Machine-learning estimates for known or invented materials

Crystal & Symmetry & System & Theory & Remark & Result \\
\hline
tetragonal lanthanum(III) tungstate & P$\bar{4}$2$_1$m & 300 K & ML-r²SCAN & - & lattice thermal conductivity κ$_{pure}$ of isotopically pure material 1.19 W/m-K \\
(211) cubic BaRhZn$_3$ surface & Pm$\bar{3}$m & - & ML-r²SCAN & - & work function φ 3.08 eV \\
monoclinic CsNaMoS$_4$ & P2$_1$/m & Mo vacancy (VMo) & ML-r2SCAN+rVV10 with HSE06 band edges & further charges may be stable & acceptor ionization energy (0/-) 2.24 eV \\
cubic TaNi$_4$Rh & F$\bar{4}$3m & - & ML-r²SCAN & - & estimated VBM–CBM gap 0.00 eV \\
Ag2PdBr8 & C2/m & - & ML-r2SCAN+rVV10 & - & conduction-band effective mass 1.19 m_0 \\
Ba6TlSi3F25 & P-1 & F vacancy & ML-HSE06 & further charges may be stable & (+/0) thermodynamic transition level above the valence band edge 5.47 eV \\
(011) orthorhombic Na$_4$Ba$_3$As$_4$ surface & Immm & - & ML-r2SCAN+rVV10 & - & ionization energy 2.43 eV \\
monoclinic RbBaNiIrO$_6$ & P2$_1$/m & - & ML-r²SCAN & - & conduction-band effective mass 8.7 m_0 \\
triclinic Cu$_3$ZnFe$_8$O$_{16}$ & P1 & - & ML-r2SCAN+U & - & valence-band hole effective mass 3.10 m_0 \\
Gd2Zr2O7 & Fd-3m & - & ML-r²SCAN & - & directionally averaged lattice thermal conductivity κ$_l$ at room temperature for a monoisotopic composition (Peierls–Boltzmann equation, r2SCAN) 1.64 W/m-K \\
interface between AgMg (110) and SrO-ended cubic perovskite-structured SrTiO$_3$ (001) & - & - & ML-r2SCAN+rVV10 with HSE06 band edges & - & electron Schottky barrier 0.40 eV \\
monolayer WSSe (Se side down) on a Rh (100) electrode & - & - & ML-r2SCAN+rVV10 with HSE06 band edges & this method failed a lab check & electron Schottky barrier 1.11 eV \\